ML estimates for real and hypothetical materials

LaH2/Si (110) was studied in ML-DFT-r2SCAN, where its γ_int equals 0.2 J/m^2.
Within ML-DFT-r2SCAN, SrVO3/AlN (0001) is found to have a γ_int of -1.8 J/m^2.
Within ML-DFT-r2SCAN, Hf/Ga2AsSb (001) is found to have a γ_int of -0.6 J/m^2.
WIr/AlGaN2 (000-1) was studied in ML-DFT-r2SCAN, where its γ_int equals 2.4 J/m^2.
Ni2B/Si (100) was studied in ML-DFT-r2SCAN, where its γ_int equals 0.5 J/m^2.
TaS2 on Si(111) was studied in ML-DFT-r2SCAN, where its γ_int equals 0.3 J/m^2.
Within ML-DFT-r2SCAN, LaGa2/InAs (100) is found to have a γ_int of -0.3 J/m^2.
Within ML-DFT-r2SCAN, Co2Si/ZnTe (001) is found to have a γ_int of 1.7 J/m^2.
YTe/O-terminated diamond (100) was studied in ML-DFT-r2SCAN, where its γ_int equals -4.9 J/m^2.
VCoSi on GaAs(110) was studied in ML-DFT-r2SCAN, where its γ_int equals 1.8 J/m^2.
NbMnGe/diamond (100) was studied in ML-DFT-r2SCAN, where its γ_int equals 4.3 J/m^2.
V5Si3/β-Ga2O3 (100) was studied in ML-DFT-r2SCAN, where its γ_int equals 1.0 J/m^2.
Within ML-DFT-r2SCAN, Hf4CuSi4 on InAs(001) is found to have a γ_int of 0.5 J/m^2.
PtSi/4H-SiC (0001) was studied in ML-DFT-r2SCAN, where its γ_int equals 1.3 J/m^2.
GdSi/Ge (100) was studied in ML-DFT-r2SCAN, where its γ_int equals -0.1 J/m^2.
RhTe/AlGaAs2 (001) was studied in ML-DFT-r2SCAN, where its γ_int equals 0.6 J/m^2.
Within ML-DFT-r2SCAN, HfSi on AlN(0001) is found to have a γ_int of 2.3 J/m^2.
Within ML-DFT-r2SCAN, Zr2Si on InP(110) is found to have a γ_int of 0.0 J/m^2.
Within ML-DFT-r2SCAN, Nb3Ir on InP(001) is found to have a γ_int of 0.3 J/m^2.
Ta3Au/In2AsP (110) was studied in ML-DFT-r2SCAN, where its γ_int equals 0.6 J/m^2.
Li/β-Ga2O3 (001) was studied in ML-DFT-r2SCAN, where its γ_int equals -5.7 J/m^2.
Within ML-DFT-r2SCAN, YGa/diamond (100) is found to have a γ_int of 3.4 J/m^2.
Within ML-DFT-r2SCAN, Cr3Si/AlGaAs2 (110) is found to have a γ_int of 2.1 J/m^2.
Mg/Cd2SeTe (110) was studied in ML-DFT-r2SCAN, where its γ_int equals -0.8 J/m^2.
Within ML-DFT-r2SCAN, TiAl/diamond (110) is found to have a γ_int of 2.7 J/m^2.
ZrAs/F-terminated diamond (111) was studied in ML-DFT-r2SCAN, where its γ_int equals -4.7 J/m^2.
TiPdGe on Si(111), with segregated Ba was studied in ML-DFT-r2SCAN, where its γ_int equals 0.4 J/m^2.
Within ML-DFT-r2SCAN, ZrC/3C-SiC (100) is found to have a γ_int of 2.4 J/m^2.
Gd3Si5/AlGaSb2 (001) was studied in ML-DFT-r2SCAN, where its γ_int equals 0.3 J/m^2.
TaRu/ZnS (001) was studied in ML-DFT-r2SCAN, where its γ_int equals 0.7 J/m^2.
Within ML-DFT-r2SCAN, YIr2/InGaAs2 (001) is found to have a γ_int of 0.4 J/m^2.
Within ML-DFT-r2SCAN, Ni/CdS (000-1) is found to have a γ_int of 0.9 J/m^2.